crystal  functional  remark  interfacial work of separation [J/m^2]
Na(110) on Ta$_2$C(01−12) (anti-CdI2 type)  ML-r2SCAN+rVV10  this method failed a lab check  1.32
Tl(0001) on TiC(110) (rock salt structure)  ML-r2SCAN+rVV10  this method failed a lab check  1.89
NiAl(110) on BaO-ended BaTiO3(001) (cubic perovskite structure)  ML-r2SCAN+rVV10  this method failed a lab check  0.82
NiAl(110) on ZrN(110) (rock salt type)  ML-r2SCAN+rVV10  this method failed a lab check  2.90
Mo(110) on PdSi(011) (MnP type)  ML-r2SCAN+rVV10  this method failed a lab check  3.78
Sb(0001) on ZnO(11−20) (wurtzite type)  ML-r2SCAN+rVV10  this method failed a lab check  0.56
Cr(110) on PdSi(011) (MnP type)  ML-r2SCAN+rVV10  this method failed a lab check  3.46
V(110) on LaAlO$_3$(10−14) (rhombohedral perovskite type)  ML-r2SCAN+rVV10  this method failed a lab check  2.37
Cu(111) on Y-terminated YB$_2$(0001) (aluminium diboride type)  ML-r2SCAN+rVV10  this method failed a lab check  3.17
Rh(001) on MoB(110) (α-MoB structure)  ML-r2SCAN+rVV10  this method failed a lab check  4.83
Pt(111) on Ta-terminated TaB$_2$(0001) (aluminium diboride type)  ML-r2SCAN+rVV10  this method failed a lab check  6.12
TiAl(101) on GaN(11−20) (wurtzite type)  ML-r2SCAN+rVV10  this method failed a lab check  2.72
Pb(111) on HfGeO$_4$(112) (scheelite type)  ML-r2SCAN+rVV10  this method failed a lab check  1.05
Pb(111) on Ta$_2$Si(101) (CuAl2 type)  ML-r2SCAN+rVV10  this method failed a lab check  2.03
NiAl(110) on YOF(0001) (rhombohedral oxyfluoride type)  ML-r2SCAN+rVV10  this method failed a lab check  0.42
Na(110) on ZnF$_2$(110) (rutile type)  ML-r2SCAN+rVV10  this method failed a lab check  1.04
Nb(110) on Ta$_2$Si(101) (CuAl2 type)  ML-r2SCAN+rVV10  this method failed a lab check  4.51
Sb(0001) on PtCoO$_2$(01−12) (delafossite type)  ML-r2SCAN+rVV10  this method failed a lab check  0.95
Al(111) on Mo2N(101) (anti-anatase structure)  ML-r2SCAN+rVV10  this method failed a lab check  3.15
CuZn(110) on TiO$_2$(001) (anatase structure)  ML-r2SCAN+rVV10  this method failed a lab check  0.90
K(110) on Si-terminated V$_3$Si(111) (A15 type)  ML-r2SCAN+rVV10  this method failed a lab check  1.06
CuZn(110) on KCl(110) (rock salt structure)  ML-r2SCAN+rVV10  this method failed a lab check  0.35
Be(0001) on LaAlO$_3$(11−20) (rhombohedral perovskite type)  ML-r2SCAN+rVV10  this method failed a lab check  1.19
Rh(111) on Sb2O3(100) (valentinite structure)  ML-r2SCAN+rVV10  this method failed a lab check  0.98